formula; symmetry; theory; modulus of rigidity [GPa]
Ca3 Cu2 Ge4 Mg2 Zn22; Pmma; ML-DFT-r2SCAN; 41.6
Dy3Tl2Cr3Te4; P-3; ML-DFT-r2SCAN; 24.2
Co2 Mn1 O8 P2; P21/c; ML-r2SCAN+U+rVV10; 39.4
C16 Ca3 Cl2; R-3m; ML-r2SCAN+rVV10; 78
Pd6 Ta1 Ti1; P4/mmm; ML-DFT-r2SCAN; 90
Mo2 O12 Sr1 V3; P-1; ML-r2SCAN+U; 54
C5 Ga4 Nb2; R-3m; ML-DFT-r2SCAN; 124
Cd1 O12 Pu3 Rb2; P-1; ML-r2SCAN+U+rVV10; 21.0
Mn3 O8 Se2; Cm; ML-r2SCAN+U; 24.1
Ca8 Ga2 Ni1; C2/m; ML-DFT-r2SCAN; 14.7
In1 Ir1 O6 Sc1; P-31c; ML-DFT-r2SCAN; 73
Nb1 Rh3 Sc2; R-3m; ML-DFT-r2SCAN; 67
Mn10Al10CuIr2; Pmmm; ML-DFT-r2SCAN; 75
LaInBiP; C2221; ML-r2SCAN+rVV10; 34.6
Ca1 Cu1 Pd1; R3m; ML-DFT-r2SCAN; 29.8
Sc3 Ti1 V2; Cmmm; ML-DFT-r2SCAN; 38.9
Sc(MoH3PaO3)F·H2O; P212121; ML-DFT-r2SCAN; 46.9
Fe3 Ni5 Rh1 Sr1 Zr6; Pmmm; ML-DFT-r2SCAN; 43.3
C2 N3 Y2 Zr3; I4/mmm; ML-DFT-r2SCAN; 161
Ca3 S8 Sn1 Sr3; P-1; ML-r2SCAN+rVV10; 31.9
Zr6Ga3C2N; C2/m; ML-DFT-r2SCAN; 90
Ba4AgInSe6; P21/c; ML-r2SCAN+rVV10; 19.0
As1 P2 Rb2; Fmmm; ML-r2SCAN+rVV10; 9.1
Ga10 Mn3 Nb16 Ni9; P4/mmm; ML-DFT-r2SCAN; 74